Estimates for ideal, clean interfaces

| Formula | Functional | Remark | Work of separation [J m-2] |
|---|---|---|---|
| Im-3m W(100) on Cmcm NbB(001) | ML-predicted r2SCAN+rVV10 | - | 5.86 |
| tetragonal IrO₂ (100)/orthorhombic Cu₃Al (100) | ML-predicted r2SCAN+rVV10 | - | 3.26 |
| cubic ScF₃ (110)/hexagonal InN (11-20) | ML-predicted r2SCAN+rVV10 | - | 1.13 |
| trigonal ZrS₂ (0001)/orthorhombic AlInN₂ (110) [wurtzite (10-10)] | ML-predicted r2SCAN+rVV10 | - | 0.58 |
| cubic Ra (100)/trigonal SrZn₂P₂ (0001) | ML-predicted r2SCAN+rVV10 | this method failed a lab check: work of separation | 0.91 |
| Fd-3m MgCu2(110) on Fm-3m NaCl(110) | ML-predicted r2SCAN+rVV10 | this method failed a lab check: work of separation | 0.62 |
| Fm-3m ThN(100) on Im-3m Na(111) | ML-predicted r2SCAN+rVV10 | - | 0.55 |
| cubic PdCu₃ (100)/trigonal Te (10-10) | ML-predicted r2SCAN+rVV10 | this method failed a lab check: work of separation | 1.87 |
| rhombohedral PdCoO₂ (01-15)/hexagonal Hf₃Al₃C₅ (0001) | ML-predicted r2SCAN+rVV10 | - | 3.69 |
| orthorhombic CuSe₂ (001)/hexagonal Ti₂AlN (0001) | ML-predicted r2SCAN+rVV10 | - | 4.25 |
| hexagonal NiSb (10-11)/cubic CdS (100) | ML-predicted r2SCAN+rVV10 | this method failed a lab check: work of separation | 1.43 |
| LiCl (001) (rock salt structure)–Ce (111) interface | ML-predicted r2SCAN+rVV10 | this method failed a lab check: a work of adhesion's change between two substrates | 0.49 |
| hexagonal Zr₃Al₃C₅ (0001)/hexagonal Be (10-10) | ML-predicted r2SCAN+rVV10 | - | 2.63 |
| cubic Ba₃SnO (111)/tetragonal In (101) | ML-predicted r2SCAN+rVV10 | - | 1.39 |
| tetragonal ZnSnSb₂ (100)/tetragonal Cu₂CdSiTe₄ (001) | ML-predicted r2SCAN+rVV10 | - | 0.52 |
| hexagonal MnAs (10-11)/hexagonal WS₂ (0001) | ML-predicted r2SCAN+rVV10 | this method failed a lab check: work of separation | 0.47 |